{"formula": "Mg3HgS4", "sg": "P-43m", "case": "Mg vacancy, in the growth that favours it most", "xc": "ML-r2SCAN+rVV10 with HSE06 band edges", "remark": "further charges may be stable", "formation energy with Fermi level in mid gap [eV]": 2.24}